# Neural-network predictions (not first-principles results)

formula; space group; theory; remark; top zone-centre optical mode [cm^-1]
Bi2Si3O9; P6_3/m; ML-r²SCAN; without LO-TO splitting; 1084
W3ThRb2O12; C2/c; ML-r²SCANh; without LO-TO splitting; 967
Y2LuAl4; Amm2; ML-r²SCAN; without LO-TO splitting; 353
PdMn3O8; P6_3mc; ML-r²SCAN+U; without LO-TO splitting; 705
Ag3PSe4; P-43n; ML-r²SCAN; without LO-TO splitting; 398
HoLiP4O12; C2/c; ML-r²SCAN; without LO-TO splitting; 1329
Se2S5; P2_1; ML-r²SCAN; without LO-TO splitting; 517
MnNaAsO4; Pnma; ML-r²SCAN+U; without LO-TO splitting; 868